Estimates, from a fitted model

For each compound: ML-estimated melting point [K]; ML-estimated linear thermal expansion coefficient [10⁻⁶/K]; ML-estimated atomic volume Ω [Å³]; ML-estimated thermal conductivity [W/(cm K)]
SrNi2 (Fd-3m, no. 227), 1252 15.5 16.9 0.199
Bi6Br4S2, 686 21.6 31 0.0058
Bi2Br3, 594 29.4 35 0.0055
Tl2GeAs2S6, 710 19.1 25 0.0067
TaCo, 2042 8.1 14.1 0.210
La0.2Y0.8H3, 1314 13.5 10.1 0.0405
Sr3Ni, 813 25.8 40 0.0363
Li2H5F7, 335 34.5 9.0 0.0284